Surrogate-model predictions

| Compound | Functional | Remark | Work of separation W_sep [J/m²] |
|---|---|---|---|
| molybdenum(111)/dinickel germanide (101) interface | estimated r2SCAN+rVV10 | - | 4.31 |
| Zr₃O(0001)/tungsten diselenide (0001) interface | estimated r2SCAN+rVV10 | this method failed a lab check: work of separation | 1.9 |
| Ce(111) on PdSi(011) (MnP structure) | estimated r2SCAN+rVV10 | this method has passed no lab check, and failed one on pairs that react | 3.17 |
| Fm-3m CsF(100) on P-31m BaSb2O6(11-20) | estimated r2SCAN+rVV10 | - | 0.43 |